Within ML-r²SCAN+rVV10, Cs4 O1 Se1 in P4/mmm is found to have an E_coh per atom of 2.70 eV atom⁻¹.
Within ML-DFT-r2SCAN, Cs2PuO2F4 in C2/m is found to have an E_coh per atom of 4.68 eV atom⁻¹.